Estimates for ideal, clean interfaces

Task: estimate the estimated r2SCAN+rVV10 result for the MoB(110) (α-MoB structure)–CuZn(110) interface (remark: this method has passed no lab check, and failed one on pairs that react).
Answer: work of separation 3.06 J/m²